Estimates, from a fitted model

# ML-estimated melting temperature T_m [K]; ML-estimated formation energy [eV/atom]
BrOSn = 720 -1.3
CsCaI3 (cesium calcium iodide) = 930 -1.9
Mg3BaO4 = 2200 -3.0
Cd3Tm2Ge3 = 1300 -0.47
Ga2K2N2O7 = 810 -1.3
AsPt3 = 1300 -0.24
Al3Sr3N5 = 1900 -1.3
Os2SnCo = 1800 0.11